Ti2ZnMo2N2O15 (space group Pbcn) by ML-r²SCAN+U → bulk modulus 53 GPa
rhombohedral LiSc4In28Ir7Pt24 (space group R3m) by ML-r²SCAN → bulk modulus 149 GPa